ML estimates for real and hypothetical materials (not simulated directly).

When SrIn2Ga9Se12O4 (I4_1/amd) is calculated with ML-r2SCAN+rVV10 and r2SCAN, the polaron binding energy for holes is 78 meV.

We ran ML-r2SCAN+rVV10 and r2SCAN on InSbSe4 (P-42c) and found that its polaron binding energy for holes is 22 meV.

We ran ML-r2SCAN on Bi4MgO8 (P-1) and found that its polaron binding energy for holes is 137 meV.

We ran ML-r2SCAN on ZnPbO3 (R-3) and found that its polaron binding energy for holes is 174 meV.